formula, space group, system, theory, remark, result
amorphous silicon yttrium titanium oxynitride (Si0.61Y0.28Ti0.11O1.33N0.353), -, -, an ML model of a learned potential, -, mass per unit volume 3.44 g/cm3
N6PtGa, Fmm2, -, ML-r2SCAN meta-GGA, -, G 19.6 GPa
"β-Ga2O3/β-Al0.25In0.5Ga1.25O3 heterojunction, (−201) orientation, at the in-plane lattice constant of β-Ga2O3", -, -, an ML model of a dielectric-dependent hybrid + spin-orbit coupling, this method failed a lab check, conduction band offset ΔEc (positive if lower in β-Ga2O3) -0.04 eV
TcCo4As2O9, I-42m, at 300 K, ML-r²SCAN+U, -, κL (isotopically pure) 6.0 W m⁻¹ K⁻¹